Estimates, from a fitted model

# ML-estimated fundamental band gap [electron-volts]; ML-estimated linear thermal expansion coefficient [10⁻⁶ K⁻¹]; ML-estimated characteristic Debye temperature [kelvins]; ML-estimated formation enthalpy [eV/at.]; ML-estimated elastic modulus [gigapascals]
Y0.75Gd0.25Ta2NO5, 2.7 6.8 440 -3.0 236
CaPdO3 (R-3), 1.5 10.2 470 -1.7 182
Sc6Cu3S10I, 1.6 11.9 330 -1.7 92
Sr9Cu7Cl2O15, 1.3 14.6 380 -2.2 126
Cs0.24Rb0.76SnI3 (#62), 1.7 33.1 110 -1.0 17.7
Ag3SbSe3, 1.6 17.1 120 -0.18 18.4
Ag3SBr0.6F0.4, 1.2 20.9 150 -0.34 32.2
RbYHgSe3, 2.4 18.0 170 -1.4 42.7
Na9Li0.8H7.2O, 4.7 44.3 470 -0.48 41.9
Ba0.9Cd0.1Se, 3.1 15.2 200 -2.2 55
InAuCl2, 2.8 29.0 130 -0.76 21.5
Al0.54In0.46N, 3.0 4.4 580 -0.9 228
HfBe3SnS6, 2.0 10.2 340 -1.2 84
Li4Mg(SnSe3)2, 1.7 18.7 240 -1.0 48.4
Fe2Bi(AsO4)3, 2.2 7.2 380 -1.5 110
K2EuGeTe4, 1.5 25.7 140 -1.1 24.3
LaO0.5Se0.5Br, 3.6 15.4 210 -2.9 65
Cs2Fe6Ge3Te14, 0.51 17.4 150 -0.32 32.7
Cs3.84K0.16PbI6, 3.3 38.9 95 -1.4 13.0
Cr3Si8, 0.41 11.1 780 -0.23 334
Cs2KVCl6, 2.5 28.4 170 -2.1 22.7
MgSe0.2Te0.8, 3.3 5.0 210 -1.1 35.4
Te0.7Se0.3, 0.71 26.1 150 -0.03 39.0
KPS2, 2.6 31.7 200 -0.79 18.8
Rb2HgSO5, 3.8 25.7 200 -1.6 34.7
SrLu2S4, 3.0 11.4 280 -2.4 91
AlSeBr, 3.8 21.9 160 -1.2 20.6
Nb6VSb3S25, 1.3 13.4 230 -0.70 37.3
Ca0.07Ba2.93Er2P4S16, 3.3 13.7 250 -1.4 44.3
GePtO4, 2.3 5.4 500 -1.2 276
La3GaCuS7, 2.5 10.3 290 -1.9 81
AsCl5, 3.0 32.3 150 -0.59 11.5